Machine-learning estimates, not calculations

Crystal & Space group & System & Functional & Migration barrier [eV] \\
\hline
SiC & F4̄3m, #216 & interstitial P (Pᵢ) diffusion, 3C, q = +2 & ML-r²SCAN & 2.15 \\